Machine-learning estimates, not calculations

Formula; Symmetry; System; Method; Pair binding energy for a Fermi level at the conduction band's bottom [eV]
Cu2O; Pn-3m; complex of substitutional C on the Cu site and the Te_O substitutional defect at nearest-neighbour separation; ML-estimated HSE06; 1.32